Surrogate-model predictions

## BeAl2O4(101)–Li(110) interface
ML-estimated r2SCAN+rVV10 results
remark: this method failed a lab check: a work of adhesion's change between two substrates
interfacial work of separation: 1.67 J/m²